Estimated by a model fitted to DFT

- zinc-blende ZnSe, Ga on the Zn site next to Sc in place of one Zn atom: ML-estimated HSE06 binding energy of the 0 complex 0.48 eV
- SiGe, ordered as zinc blende (the real alloy is random), nearest-neighbour pair of Zn substituting for Ge and the C_Si substitutional defect: ML-HSE06 energy released by the reaction C_Si(0) + Zn_Ge(-2) → C_Si–Zn_Ge(-2) 0.3 eV
- zircon, ZrSiO4, Sb on the Zr sublattice as a nearest neighbour of W substituting for Zr: estimated HSE06 binding energy of the -1 complex 0.22 eV
- monoclinic HfO2 [P21/c], complex of F at an interstitial site and La substituting for Hf at nearest-neighbour separation: surrogate HSE06 binding energy of the -2 complex 0.43 eV
- tetragonal SrTiO3 [I4/mcm], Zn_Sr substitutional defect paired with the Ti interstitial at nearest-neighbour distance: ML-predicted HSE06 neutral binding energy 1.45 eV
- germanium, Cl_i interstitial paired with an O atom at an interstitial site: estimated HSE06 binding energy (positive if they attract) (Fermi level at the conduction band's bottom) 0.51 eV
- wurtzite GaN, extra Na atom between lattice sites and In on the Ga sublattice side by side: ML-HSE06 pair binding energy at total charge +1 0.07 eV
- wurtzite AlN, 1NN complex of a single Fe atom replacing Al with S occupying one N site: estimated HSE06 binding energy for all-neutral constituents 3.1 eV
- HfZrO4 [Pc], Se substituting for O and a vacancy on the O sublattice on neighbouring sites, an ordered alloy: estimated HSE06 binding energy of the complex formed via Se_O(+2) + v_O(+2) → Se_O–v_O(+4) 0.59 eV
- β-Ga2O3, In replacing a Ga atom next to an extra, interstitial F atom: ML-estimated HSE06 binding energy (positive if they attract) (In_Ga(0) + F_i(0) → In_Ga–F_i(0)) 0.13 eV
- alpha-quartz SiO2, 1NN complex of an extra F atom between lattice sites with Cu at an interstitial site: estimated HSE06 fixed-charge binding energy for Cu_i(+1) + F_i(0) → Cu_i–F_i(+1) 1.93 eV
- 2H-MoS2 [P63/mmc], first-neighbour pair formed by O on the S sublattice and one Na atom in place of a host Mo atom: ML-HSE06 energy lowering upon pairing, Na_Mo(-2) + O_S(0) → Na_Mo–O_S(-2) 0.94 eV
- monoclinic ZrO2, Ca_Zr-O_i pair: estimated HSE06 energy released by the reaction Ca_Zr(0) + O_i(0) → Ca_Zr–O_i(0) 1.4 eV
- diamond, Cd_C-Ge_C pair: estimated HSE06 binding energy (Fermi level at mid-gap) 0.68 eV
- CuAu-type InGaAs2, nearest-neighbor pair of Mg on the Ga site and substitutional Ga on the As sublattice, an ordered alloy: ML-predicted HSE06 complex binding energy for total charge -1 0.24 eV
- β-Si3N4, K_Si-Y_Si pair: estimated HSE06 energy released by the reaction K_Si(+1) + Y_Si(0) → K_Si–Y_Si(+1) 1.31 eV